Estimates, from a fitted model

Columns: ML-estimated phonon thermal conductivity [W/(m K)]; ML-estimated thermal conductivity κ [W/(cm K)]
Mo0.9W0.1O2: 20 0.121
Nb0.215Ta0.645CoSb: 3.1 0.0402
Pt3Pd: 6.6 0.60
Ca(O3)Br: 2.1 0.0186
Ni2Se13As4: 2.2 0.0197
ScCuIn [No. 216]: 5.4 0.288
BaSn6As6Cu2S20: 1.1 0.0068
RhPtAl6: 2.9 0.195
Y0.6Eu0.4Pt3S4: 5.5 0.0284
GeSbTe3: 0.75 0.0069
Sr2SiSe2S2: 1.1 0.0101
LuNi0.8SbRh0.2: 4.0 0.0248
K2Mo0.1Ir0.9Cl6: 0.56 0.0089
Ca5In2P6: 2.3 0.0212
RbDySiS4: 1.3 0.0116
Sr0.94Ni0.8Fe3.2Sb12.08: 1.4 0.0138
YCoSb: 4.1 0.0245
CrSnTe3: 1.5 0.0120
Ca6Eu2Al2ZnSb8: 0.8 0.0107
EuPdRu5 [No. 166]: 6.7 0.154
LaCu1.25As1.9P0.1: 2.4 0.066
SnNbAl: 4.7 0.075
Sr3B13Ir4: 17 0.155
Ba5In2As6 [Pbam]: 1.0 0.0096